Ba4Sr2Pu3O12 (space group Cmmm) | ML-DFT-r2SCAN | ionic permittivity 20.8
IrTaTi4 (space group #12) | ML-DFT-r2SCAN | states at Fermi level 1.06 per eV per atom
KPd2S2 (space group #139) | ML-DFT-r2SCAN | resistivity times mean free path 19.2 ×10⁻¹⁶ Ω m²
Ba3Ca2Pd (space group #71) | ML-DFT-r2SCAN | states at the Fermi level 0.80 per eV per atom